Estimates, from a fitted model

# ML-estimated elastic modulus [GPa]
La0.2Ho2.8NbO7 200
Fe2MnSn 150
Er2Yb2Y2Ge6O21 160
Nb0.98Hf0.02C 470
Ta0.54Fe0.37Si0.0045Ge0.0855 290
Zr0.25Ti0.75B2 555
Sc2Co3Si3 240
ZrNbTaTiRuC5 400
Ni0.52Cu0.48 180
Ta3C 300
Tm2As3 120
NbS0.0174C0.8526 420
Li7N3Nb3Ti7 140
Ta0.85Mo0.15C0.98 509
Ta0.6Mg0.4 150
Sm0.9Y0.1N 240
AgSiPS 74
cubic Al6Ga [Pm-3m] 74
Hf2Sc 110
tetragonal CrSnIr2 [I4/mmm] 230
Sc3BW5 220
Tm3Si4Au4 140
AlH2 38
TiVCu6WAu2 180